Machine-learning estimates, not calculations

polar orthorhombic HfO₂, Y–vacancy pair moving on the Hf sublattice, q = -5; surrogate r²SCAN; migration barrier 2.87 eV
monoclinic ZrO₂, Znᵢ migration, q = +2; ML-r²SCAN; migration barrier 2.26 eV
AlN, Hfᵢ migration, q = +2; ML-estimated HSE; migration barrier 2.01 eV
zinc blende ZnS, Nb–vacancy pair moving on the Zn sublattice, q = +1; estimated HSE; migration barrier 1.77 eV
GaP, Ta–vacancy pair moving on the Ga sublattice, q = -1; ML-predicted r²SCAN; migration barrier 2.17 eV
fluorite-type CaF₂, Sbᵢ migration, q = +3; estimated HSE; migration barrier 2.09 eV
fluorite-type NiSi₂, Hᵢ migration; ML-predicted r²SCAN; migration barrier 0.5 eV
Cu2O (Pn-3m), Mo migration by the interstitial mechanism, cuprite, charge +1; ML-predicted r²SCAN; migration barrier 0.98 eV
bixbyite Sc₂O₃, Cdᵢ migration, q = +2; ML-estimated r²SCAN; migration barrier 1.34 eV
Si (Fd-3m), Mg migration by the interstitial mechanism, diamond-cubic, charge 0; ML-predicted r²SCAN; migration barrier 1.2 eV
Mo, O–vacancy pair moving on the Mo sublattice; ML-predicted r²SCAN; migration barrier 1.23 eV
orthorhombic Si₂N₂O, Crᵢ migration, q = 0; ML-r²SCAN; migration barrier 0.4 eV
3C-SiC, Taᵢ migration, q = 0; ML-estimated r²SCAN; migration barrier 1.63 eV
β-Si₃N₄, Znᵢ migration, q = +2; ML-r²SCAN; migration barrier 0.03 eV
ZnSe, As–vacancy pair moving on the Se sublattice, q = -1; ML-estimated r²SCAN; migration barrier 2.33 eV
anatase TiO₂, Pᵢ migration, q = -1; ML-HSE; migration barrier 1.41 eV